Estimated by a model fitted to DFT

The B_Zr substitutional defect adjacent to Ga substituting for O in monoclinic ZrO2 (P21/c) was studied in ML-predicted HSE06, where its binding energy with pair and constituents neutral equals 4.85 eV. Mobile interstitial He in Pt (Fm-3m) (fcc) was studied in estimated r2SCAN, where its rate-limiting migration barrier equals 0.5 eV.